Within ML-r²SCAN+rVV10 with HSE06 band edges, a P6₃/mmc C(0001) contact to Fd3̄m Lu₂Ti₂O₇(100) (remark: this method failed a lab check) is found to have a ΦBn of 1.66 eV.
Within ML-r²SCAN+U, NiSO4·H2O in C2/c is found to have an estimated band-gap energy of 4.36 eV.
Within ML-r²SCAN, Os₄YSb₁₂ in Im3̄, no. 204 (remark: without LO-TO splitting) is found to have a highest optical phonon frequency at Γ of 221 cm-1.
the Ga₀.₁₂₅In₀.₈₇₅As/InP₀.₈₇₅As₀.₁₂₅ interface on a (001) InP substrate was studied in ML-HSE06 + SOC (remark: this method failed a lab check), where its CBO (InAs₀.₁₂₅P₀.₈₇₅ relative to In₀.₈₇₅Ga₀.₁₂₅As) equals 0.40 eV.
Cu₄NiGe in P4/nmm, no. 129 was studied in ML-r²SCAN, where its average linear thermal expansion coefficient at 300 K equals 16.2 10⁻⁶/K.
Within ML-r²SCAN, the (001) surface of K16Hg7SnI8Br24 in Cm is found to have a surface energy γ of 0.09 J m⁻².
A V_Se center in In₄ZnSb₄Se in R3m, no. 160 was studied in ML-r²SCAN+rVV10 with HSE06 band edges (remark: further charges may be stable), where its acceptor level (-1/0) above Ev equals 0.35 eV.
O interstitial migration in Ti₂SrO₄ in Cmcm, no. 63 (ion charge: -2, path: the easiest) was studied in ML-r²SCAN+U on a learned potential's paths, where its migration energy equals 0.37 eV.
Within ML-r²SCAN+rVV10 with HSE06 band edges, Zr on S's site in GeS in Pnma (in the growth that favours it most) (remark: further charges may be stable) is found to have a defect formation energy at mid-gap of 3.60 eV.
GaCsSe₂ in C2/m, no. 12 was studied in ML-r²SCAN, where its estimated band-gap energy equals 2.68 eV.
AlGe₂AsO₈ in Immm, no. 71 was studied in ML-r²SCAN, where its optical dielectric constant equals 3.96.
Within ML-vdW-DF-cx, a (011̄2) slab of palladium monoselenide in R3̄m, no. 166 is found to have a surface energy γ of 0.63 J m⁻².